Output of a DFT surrogate for possibly hypothetical materials (not calculations):

With ML-r²SCAN, we obtain for Sr2NiRhGe2 (Ibam, #72) a plasma frequency of 2.87 eV.
With an ML model of a dielectric-dependent hybrid with spin–orbit coupling, we obtain for the KNbxSb1−xO3 (x = 0.75)/SrHfxGe1−xO3 (x = 0.5) heterojunction on a (001) KTa0.25Sb0.75O3 substrate (remark: this method failed a lab check) a conduction band step from the first layer to the second layer of 3.60 eV.
With ML-r2SCAN+rVV10, we obtain for amorphous P10Ge8Hf50S32 (remark: a learned potential made the glass) a gravimetric density of 9.99 g/cm³.
With ML-r2SCAN+rVV10, we obtain for Li2Si4O9 (P-1) an estimated band gap Eg of 5.77 eV.
With ML-r²SCAN, we obtain for Cu alloyed with Cr (T = 900 K) a Gibbs free energy of grain boundary segregation of -0.30 eV.
Calculations on La2GdHfO5N (Cmc21) with ML-r²SCAN yield an estimated band gap Eg of 2.96 eV.
With ML-HSE, we obtain for ordered CaTe0.75S0.25 (R3m, #160) an estimated band gap Eg of 3.38 eV.
With ML-r²SCAN, we obtain for Tb4Fr2Zn (R-3m, #166) a bulk elastic modulus of 19.8 GPa.
With ML-r2SCAN+rVV10, we obtain for ScAlB4 (P6/mmm, #191) an estimated band gap Eg of 0.00 eV.
Calculations on Hf2Mg2Ni2S7 (P-1, #2) with ML-r²SCAN yield a bulk elastic modulus of 77 GPa.
Calculations on Cr in Co at 500 K with ML-r²SCAN yield a Gibbs free energy of grain boundary segregation of -0.21 eV.
Calculations on BaSmV3In5O16 (Cmmm) with ML-r2SCAN+U yield an effective mass of holes of 10.0 m_0.
With ML-r²SCAN, we obtain for Zr11V4Mn20 (Immm, #71) a plasma frequency of 1.80 eV.
With ML-r²SCAN, we obtain for Pd alloyed with Rh (T = 550 K) a Gibbs free energy of grain boundary segregation of -0.11 eV.
Calculations on a two-layer CrSBr slab with ML-r2SCAN+rVV10 (remark: this method failed a lab check) yield a work of separation W_sep of 0.239 J/m².
With ML-r2SCAN+rVV10 with HSE06 band edges, we obtain for Bi vacancy in Ca2BiInSe5 (Cmc21) (in the growth that favours it most) (remark: further charges may be stable) an energy of defect formation with the Fermi level at the gap centre of 1.04 eV.